Crystal & Space group & Method & Remark & Result \\
\hline
Ca2HgN2 & I4/mmm & ML-r2SCAN & - & predicted band gap Eg 0.51 eV \\
film of TaO2(100) on ZrCl2(0001), fit 2 & - & ML-r2SCAN+rVV10 with HSE06 band edges & this method failed a lab check & φBn 1.13 eV \\